ML-GW (G0W0 from r2SCAN) gives LiSbF4 (I41/a) a predicted bandgap energy of 7.57 eV. ML-HSE06 gives Al3 Ni1 Se20 Zr4 (Amm2) a predicted bandgap energy of 0.25 eV.